# Output of a DFT surrogate for possibly hypothetical materials

Calculations on La$_6$Y$_{10}$B$_2$PbO$_{28}$ in P-4 with ML-DFT-r2SCAN yield a distance to the next valence band of 0.665 eV. With ML-DFT-r2SCAN, we obtain for Nb$_2$Zn$_4$In$_3$Mo$_3$N$_4$ in C2/m an interband ε2 (0.5 eV) of 41.9.